To the reader: each result here is what a machine-learned model estimates the named functional would give, not a calculation or measurement. Some random noise has been added.

Here the segregation energy per atom (most stable interface position minus a position inside the semiconductor) for the Sb-on-Si substitution at the boundary between Si(001) and a film of Rh$_2$Sb (remark: an idealized interface) is given by ML-estimated r2SCAN as -0.6 eV.
Modelling Fe_Sr-P_Sr in antiferrodistortive strontium titanate with ML-estimated HSE06, one finds that the binding energy for neutral defects (isolated defects minus complex) is 0.8 eV.
Using ML-estimated r2SCAN, we find that the best-site segregation energy (interface minus semiconductor interior) for a substitutional N atom placed at the Y$_3$Si$_5$ (AlB2 type with ordered vacancies)-on-Ge(110) interface (remark: an idealized interface) is -3.96 eV.
With ML-estimated HSE06, the binding energy (positive if they attract) (between neutral defects) for Hf(Ti)-Au(Sr) in tetragonal strontium titanate (I4/mcm) is 0.6 eV.
Our ML-estimated r2SCAN+rVV10 estimate of the work of separation after relaxation for a layer of RuAl(110) on a substrate of ReB$_2$(11$\bar{2}$0) with a sheet density of 4.0e14 O atoms per cm² sandwiched between them (remark: this method has passed no lab check, and failed one on pairs that react) is about 3.5 J/m².
With the ML-estimated HSE06 functional, the binding energy E<sub>b</sub> for neutral defects (isolated defects minus complex) for a substitutional aluminum impurity next to interstitial lithium in cubic diamond (carbon) works out to about 4.6 eV.
With exchange and correlation described by ML-estimated r2SCAN+rVV10, the work of separation (relaxed, with the impurity staying on whichever surface gives the lower energy) for the Ni(111)/Ta-terminated tungsten carbide-type TaN(0001) interface with Al at 0.15 monolayer coverage (remark: this method has passed no lab check, and failed one on pairs that react) is 5.4 J/m².
For α-cristobalite-type SiO$_2$(101) covered first with 9.8e14 B atoms per square centimetre and then with W(110) (remark: not checked against measurements), we find the ML-estimated r2SCAN interfacial work of separation to be 0.10 J/m².
